Machine-learning estimates for materials that may not exist (not first-principles results)

At the ML-r2SCAN, against HSE06's band edges level, a Ge-for-As substitution (GeAs) in KTlAl2As4S10 (#1) shows a depth ΔE of the deepest defect level from the closer of Ec and Ev of 1.20 eV.
According to ML-r2SCAN, against HSE06's band edges, interstitial H in Bi2W3O12 (Ama2) has a depth ΔE of the deepest defect level from the closer of Ec and Ev of 0.51 eV.
According to ML-r2SCAN, against HSE06's band edges, a Na vacancy (Vac_Na) in NaV3O8 (#11) has a depth ΔE of the deepest defect level from the closer of Ec and Ev of 1.03 eV.
At the ML-r2SCAN, against HSE06's band edges level, H in an interstitial position (H_i) in YCu2ScTeSe3 (#6) shows a depth ΔE of the deepest defect level from the closer of Ec and Ev of 0.330 eV.
At the ML-r2SCAN, against HSE06's band edges level, Cl in an interstitial position (Cl_i) in Ba4Ti8Pb3O23 (#2) shows a depth ΔE of the deepest defect level from the closer of Ec and Ev of 1.41 eV.
At the ML-r2SCAN+rVV10, against HSE06's band edges level, P in an interstitial position (P_i) in Mg2Zn4Se3S3 (#160) shows a depth ΔE of the deepest defect level from the closer of Ec and Ev of 1.20 eV.
According to ML-r2SCAN, against HSE06's band edges, Sb on Te's site in TeSO4 (Cc) has a depth ΔE of the deepest defect level from the closer of Ec and Ev of 1.13 eV.
According to ML-r2SCAN, against HSE06's band edges, interstitial Li in ScTaO4 (P2/c) has a depth ΔE of the deepest defect level from the closer of Ec and Ev of 0.74 eV.
According to ML-r2SCAN, against HSE06's band edges, a N-for-O substitution (NO) in Li4TaNb3O12 (#146) has a depth ΔE of the deepest defect level from the closer of Ec and Ev of 2.22 eV.
At the ML-r2SCAN, against HSE06's band edges level, C on N's site in MoN2 (P-6m2) shows a depth ΔE of the deepest defect level from the closer of Ec and Ev of 0.194 eV.
At the ML-r2SCAN, against HSE06's band edges level, a silver-on-beryllium antisite in AgBe3GaS5 (P1) shows a depth ΔE of the deepest defect level from the closer of Ec and Ev of 0.87 eV.
According to ML-r2SCAN, against HSE06's band edges, a B-for-Si substitution (BSi) in Cd2SnSiP4 (#82) has a depth ΔE of the deepest defect level from the closer of Ec and Ev of 0.338 eV.